Estimated by a model fitted to DFT

Formula, Theory, Remark, Work of separation [J/m²]
P63/mcm Ti5Si3(0001)/P21/m V2O5(001) stack, ML-r2SCAN+rVV10, this method failed a lab check: work of separation, 4.4
Pmmn TaNi3(001)/Cmc21 Si2N2O(100) stack, ML-r2SCAN+rVV10, this method failed a lab check: work of separation, 2.9
Fm-3m Cu(111)/I4/mmm NbGa3(101) stack, ML-r2SCAN+rVV10, -, 3
Pnma Co2Si(101) on Pm-3m MgPd(110), ML-r2SCAN+rVV10, -, 3
P63/mmc Mo2GaC(0001)/Im-3m Nb(111) stack, ML-r2SCAN+rVV10, -, 4.8
P63/mmc Nb2GaC(0001)/Pnma ZrGe(010) stack, ML-r2SCAN+rVV10, -, 3.8
P63/mmc V2AlC(0001)/Pnma TlAgTe(101) stack, ML-r2SCAN+rVV10, this method failed a lab check: work of separation, 2.4
Pm-3m HfRu(110)/P-3m1 SrMg2Sb2(0001) stack, ML-r2SCAN+rVV10, this method failed a lab check: work of separation, 1.7
Pnma MoGe2(001) on C2/m Ni3Sn4(100), ML-r2SCAN+rVV10, -, 2.8
Pm-3m LaMg(110)/Fd-3m CoAl2O4(111) stack, ML-r2SCAN+rVV10, this method failed a lab check: work of separation, 2.3
Pmn21 Cu2CdSiSe4(010) on Pmn21 AgCd2GaS4(010), ML-r2SCAN+rVV10, -, 0.8
Fm-3m Mg2Si(111)/Fm-3m SnTe(111) stack, ML-r2SCAN+rVV10, -, 0.8
Pm-3m NbRh3(110)/F-43m BeS(110) stack, ML-r2SCAN+rVV10, this method failed a lab check: work of separation, 1.8
I4/mmm TiAl3(101)/R-3m PdCoO2(0001) stack, ML-r2SCAN+rVV10, -, 5.3
I-42d ZnGeAs2(100)/P4/nmm ThOS(001) stack, ML-r2SCAN+rVV10, -, 0.5
C2/m Nb6C5(11-1)/I4/mmm TiAl3(001) stack, ML-r2SCAN+rVV10, -, 3.5
P6/mmm YCu5(10-10) on P63/m AcCl3(10-10), ML-r2SCAN+rVV10, this method failed a lab check: work of separation, 0.6
Os(0001)/Ga2O3(11−20) (corundum type), ML-r2SCAN+rVV10, this method failed a lab check: a work of adhesion's change between two substrates, 2.1
C2/m TiO(001) on Fm-3m VN(100), ML-r2SCAN+rVV10, -, 2.1
P6/mmm YGa2(0001) on P6222 TaGe2(10-11), ML-r2SCAN+rVV10, -, 3
P21/c MoO2(010)/P-3m1 SrMg2N2(0001) stack, ML-r2SCAN+rVV10, this method failed a lab check: work of separation, 1.5
Fd-3m ScNi2(110)/P63/mmc Os(0001) stack, ML-r2SCAN+rVV10, -, 4.9
P63/mmc Ta2GaC(0001) on Cmc21 ZrGeTe4(010), ML-r2SCAN+rVV10, this method failed a lab check: work of separation, 2.1
Mg(0001)/ilmenite-type ZnTiO3(0001), ML-r2SCAN+rVV10, this method failed a lab check: a work of adhesion's change between two substrates, 1.4